Estimates, from a fitted model

ML-estimated Debye temperature [kelvin]:
PtLi3C, 343
MgSnAs2, 265
YRuSi, 342
Ru2N, 414
CuRhAgAu, 241
TaSe1.5S0.5, 203
SrMgCu, 231
Cu3GeC2, 359
RbMgP, 302
MnAl2Pt5, 293
Cr0.75Fe1.25As, 349
F2FeTe2, 224
AsGe0.1Si0.9Te3, 185
Y3V4Si4, 417
NaCoSe2, 271
Eu2Bi, 159